# Learned estimates of DFT results for materials that may not exist

* Zn2Ge3O8 (C2/m, #12), (100)-oriented surface: ML-r2SCAN+U surface energy σ 0.63 J/m2
* Ba3AsBO3 (P63/mmc, #194), (11-28)-oriented surface: ML-r2SCAN+rVV10 E_vac − E_VBM 2.39 eV
* Ti26.4Pb3.7W3.3O66.6 glass: ML-r2SCAN+rVV10 (remark: a learned potential made the glass) formation energy -3.02 eV/atom
* 4H-SiC (0001)/TaRu interface: ML-r2SCAN with HSE06 band edges (remark: this method failed a lab check) Schottky barrier Φn 1.17 eV
* Al2W3N6 (Cmcm), N on W's site: ML-DD-RSH-CAM (remark: further charges may be stable) ε(0/+) − Ev 0.11 eV
* Ti3B4 (001) [Immm]/PbSe (110) [Fm-3m] contact: ML-r2SCAN+rVV10 with HSE06 band edges (remark: this method failed a lab check) Schottky barrier Φn -0.31 eV
* Ta2MoC2 (P4/m, #83), (210)-oriented surface: ML-r2SCAN+rVV10 surface energy σ 2.75 J/m2
* ordered Mg0.25Cd0.5Zn0.25O (Imma, #74), (100)-oriented surface, from the bulk band edges: ML-hybrid DFT (HSE06) E_vac − E_VBM 5.67 eV
* BaRh2P2 (I4/mmm, #139): ML-r2SCAN+rVV10 K0 99 GPa
* film of LaRh (010) [Cmcm] on MgB9N (10-11) [R-3m]: ML-r2SCAN+rVV10 (remark: this method failed a lab check) work of separation (WoS) 2.72 J/m2
* Li2AlB2S5 (I-4): ML-HSEsol predicted band gap Eg 2.34 eV
* InxGa1−xAs (x = 0.3125)/ZnSe heterostructure on InP(001): ML-HSE06 + SOC (remark: this method failed a lab check) VBM of the first layer relative to the second layer 0.78 eV
* Pb7S4Te11Se2 (F-43m, #216): ML-r2SCAN+rVV10 predicted band gap Eg 0.50 eV
* ordered Sr0.5Ca0.5ZrO3 (R3, #146): ML-r2SCAN+U modulus of elasticity in shear 68 GPa
* SrMn2SnF12 (P-1, #2): ML-HSE06+D3 predicted band gap Eg 3.69 eV
* Mg3Sc6Ga12Fe (Pmmm, #47): ML-r2SCAN, quasi-harmonic to first order average linear CTE at room temperature (r2SCAN) 15.3 ppm/°C
* amorphous Sc36La28Al20Ni16 oxynitride with 6% N: ML-r2SCAN with HSE06's shift (remark: a learned potential made the glass; this method failed a lab check) predicted Tauc gap 4.22 eV
* Ag6NaF12 (R-3), (0001) surface: ML-DFT (r2SCAN) surface energy σ 0.27 J/m2
* HfSiO4 (I41/amd, #141), Ti substitutional on Hf: ML-hybrid DFT (HSE06) (remark: further charges may be stable) ε(0/+) − Ev 0.15 eV
* Hf18.4Al12.8Si4.3O64.5 glass: ML-r2SCAN with HSE06's shift (remark: a learned potential made the glass; this method failed a lab check) predicted Tauc gap 5.77 eV
* GaN (10-10)/TaSn2 interface: ML-DFT (r2SCAN) interface energy per unit area 1.35 J/m2
* film of Ti3Al (0001) [P63/mmc] on Si (100) [Fd-3m], lattice match 3: ML-r2SCAN+rVV10 (remark: this method failed a lab check) work of separation (WoS) 3.38 J/m2
* c-BN (110)/ScNi interface: ML-DFT (r2SCAN) interface energy per unit area 2.47 J/m2
* InxGa1−xSb (x = 0.125)/CdSe heterostructure on InP(001): ML-HSE06 + SOC (remark: this method failed a lab check) VBM of the first layer relative to the second layer 1.60 eV